formula  space group  functional  c-axis refractive index at 589 nm
Ca6FeN5  P63/mcm  ML-r2SCAN shifted to the HSE06 gap  2.54
CoScF5  C2/m  ML-r2SCAN+U shifted to the HSE06 gap  1.50
Ga$_4$TiO$_8$  C2/m, no. 12  ML-r2SCAN shifted to the HSE06 gap  2.02
Cs$_3$NbPoGe$_3$Se$_{10}$  P$\bar{1}$, no. 2  ML-r2SCAN+rVV10 shifted to the HSE06 gap  2.84
ordered LiGa$_{0.5}$Al$_{0.5}$Te$_2$  Cmc2$_1$, no. 36  ML-r2SCAN+rVV10 shifted to the HSE06 gap  2.78
As$_2$PRh$_3$O$_{12}$  R3m, no. 160  ML-r2SCAN+U shifted to the HSE06 gap  2.25
Ac$_2$GeCl$_2$  P$\bar{3}$m1, no. 164  ML-r2SCAN+rVV10 shifted to the HSE06 gap  3.29
BaCd$_2$P$_2$  P$\bar{3}$m1, no. 164  ML-r2SCAN+rVV10 shifted to the HSE06 gap  3.73